Estimated by a model fitted to DFT

We ran estimated r2SCAN+rVV10 on YCuS2 (001) on a LaNbO4 (22-1) substrate and found that its interfacial work of separation is 0.66 J m-2.

When bcc W (110) on a Gd2BiO2 (103) substrate is calculated with estimated r2SCAN+rVV10, the interfacial work of separation is 2.61 J m-2.

We ran estimated r2SCAN+rVV10 on P4/mmm CoPt(101) on P63/mmc InSe(0001) (remark: this method failed a lab check: work of separation) and found that its interfacial work of separation is 0.74 J m-2.

We ran estimated r2SCAN+rVV10 on YCu5 (10-10) on a Pr2O2S (01-11) substrate (remark: this method failed a lab check: work of separation) and found that its interfacial work of separation is 1.22 J m-2.

We ran estimated r2SCAN+rVV10 on NbIr3 (110) on a PtGe (001) substrate and found that its interfacial work of separation is 4.02 J m-2.

When P63/mmc NiAs(10-10) on Pnma Ca2Ge(100) is calculated with estimated r2SCAN+rVV10 (remark: this method failed a lab check: work of separation), the interfacial work of separation is 1.68 J m-2.

We ran estimated r2SCAN+rVV10 on Pd3Sn (100) on a ZrPtGe (101) substrate and found that its interfacial work of separation is 3.6 J m-2.

When the interface between Tl (0001) and tetragonal zirconia-type ZrO2 (101) is calculated with estimated r2SCAN+rVV10 (remark: this method failed a lab check: a work of adhesion's change between two substrates), the interfacial work of separation is 0.49 J m-2.

When Im-3m Li(110) on Fm-3m Yb(111) is calculated with estimated r2SCAN+rVV10, the interfacial work of separation is 1.28 J m-2.

When BaNb7O9 (001) on a BiInO3 (110) substrate is calculated with estimated r2SCAN+rVV10 (remark: this method failed a lab check: work of separation), the interfacial work of separation is 1.08 J m-2.

When P63/mmc Cd(0001) on 4H SiC(0001)B is calculated with estimated r2SCAN+rVV10 (remark: this method failed a lab check: work of separation), the interfacial work of separation is 2.11 J m-2.

We ran estimated r2SCAN+rVV10 on CaZnF4 (001) on a ZnSiN2 (010) substrate and found that its interfacial work of separation is 2.33 J m-2.